orthorhombic CaCuAsO6 [Cmmm, no. 65] / ML-r2SCAN meta-GGA / predicted smallest valence-to-conduction band separation at the same k-point: 0.7 eV
V5Cr4Al [P4/mmm], (102) surface / ML-r2SCAN meta-GGA / isotropic surface stress f (tensile positive): 0.9 N/m
monoclinic Ca2Mg3Cu2Ga [Cm, no. 8] / ML-r2SCAN meta-GGA / R at λ = 550 nm: 66 %
Ba9Ca3Ni4Ag8 [Cmmm] / ML-r2SCAN meta-GGA / crystallographic density D_x: 5.3 g/cm³